- Zr3Co2Cu22Ag11Rh (P4/mmm): ML-DFT-r2SCAN single-crystal elastic constant C66 39.8 GPa
- orthorhombic Zr₃Sc₃Bi₂W (Amm2): ML-DFT-r2SCAN shear sound velocity 2.35 km/s
- triclinic MgZnSiGeO₆(0 1 0) slab (P1), from the bulk band edges: ML-DFT-r2SCAN electron affinity 3.78 eV
- tetragonal Sc₁₂Sb₂Te (I4/m): ML-DFT-r2SCAN longitudinal elastic wave velocity (vl) 5.22 km/s
- rhombohedral CaSnBi₅As₂ (R3̄m): ML-r²SCAN+rVV10 Im ε_inter at ħω = 0.5 eV 95
- Ti13Se24 (P-1): ML-DFT-r2SCAN single-crystal elastic constant C13 22 GPa
- Sc2MnSn (C2/m): ML-DFT-r2SCAN spin-orbit-corrected formation energy per atom -0.42 eV atom⁻¹
- rhombohedral Sc₄Ru₂RhAl (R3̄m): ML-DFT-r2SCAN Im ε_inter at ħω = 1 eV 42.0
- monoclinic Mn₂As₃ (C2/m): ML-DFT-r2SCAN E(lowest non-FM order) − E(FM) 12 meV per magnetic atom
- CoAs2O6 (C2/c): ML-r²SCAN+U and HSE06 intensity of the strongest infrared line 1020 km/mol
- orthorhombic YAgMnTe₃ (Cmcm), temp. 300 K: ML-r²SCAN+rVV10 frequency at which the normalised accumulated lattice thermal conductivity reaches 50% 26.1 1/cm
- Ag₂GeO₃(001) (P2₁2₁2₁) on a Ca₂Ta₂O₇(100) (Fd3̄m) substrate: ML-r²SCAN+rVV10 shortest film–substrate distance 1.98 Å
- tetragonal Rh₄Si (I4/m): ML-DFT-r2SCAN VLT (10 nm film) 13.2 %
- triclinic C₁₃H₇Cl₃O₂ (P1̄): ML-r²SCAN+rVV10 shifted to the HSE06 gap RI at 589 nm 1.92
- tetragonal ordered Ta₂.₅Nb₀.₅S (P4̄m2): ML-DFT-r2SCAN bare Drude plasma energy 2.85 eV
- rhombohedral Hf₂Zr₂O₃ (R3̄m): ML-DFT-r2SCAN total magnetic moment per atom 0.000 μB per atom